BaTi4N6 [Cmcm], O-for-N substitution (O_{N}) / ML-DD-RSH-CAM (remark: further charges may be stable) / transition level above valence band (+1/0) 1.3 eV
Ba8O7(O2) [R-3m], interstitial O / ML-r²SCAN with HSE06 band edges (remark: further charges may be stable) / transition level above valence band (+1/0) 0.4 eV
Ga₄SnO₇ [Pmn2₁], substitutional Nd impurity at the Sn site / ML-r²SCAN with HSE06 band edges (remark: further charges may be stable; 4f levels left out) / transition level above valence band (+1/0) 3.2 eV
Ca3BiN [Pm-3m], interstitial H / ML-DD-RSH-CAM (remark: further charges may be stable) / transition level above valence band (+1/0) 1.0 eV
V2WO8 [Cm], S-for-O substitution (S_{O}) / ML-HSE06 hybrid DFT (remark: further charges may be stable) / transition level above valence band (+1/0) 2.0 eV
BaZn2Si2O7 [Cmcm], Ba antisite on the Zn site (Ba_{Zn}) / ML-DD-RSH-CAM (remark: further charges may be stable) / transition level above valence band (+1/0) 1.8 eV
V2Te2O9 [P21/c], Mo on V's site / ML-r²SCAN with HSE06 band edges (remark: further charges may be stable) / transition level above valence band (+1/0) 2.2 eV
LiErO2 [C2/c], O monovacancy (V_{O}) / ML-DD-RSH-CAM (remark: further charges may be stable; 4f levels left out) / transition level above valence band (+1/0) 5.4 eV